These calculated values have been blurred a little, so none is exact.

As for zirconium replacing hafnium next to fluorine replacing oxygen in ferroelectric orthorhombic HfO$_2$, the association energy for neutral pair from neutral constituents (energy cost of separating the pair) with approximate HSE comes out at 0.46 eV.
The value we adopt for the approximate HSE association energy for neutral pair from neutral constituents (energy cost of separating the pair) of an oxygen vacancy defect next to strontium replacing hafnium in HfO$_2$ (Pca2$_1$, orthorhombic) is 6.72 eV.
Approximate HSE association energy for neutral pair from neutral constituents (energy cost of separating the pair) for Al on Zr's site next to interstitial H in monoclinic ZrO2 (P21/c): 5.16 eV.
Density functional theory with approximate HSE puts the association energy for neutral pair from neutral constituents (energy cost of separating the pair) for Mg on Si's site next to Ti on Si's site in β-Si3N4 (P63/m) at about 0.81 eV.
[approximate HSE] The association energy for neutral pair from neutral constituents (energy cost of separating the pair) for hydrogen at an interstitial site next to phosphorus replacing nitrogen in hexagonal GaN is 0.00 eV.
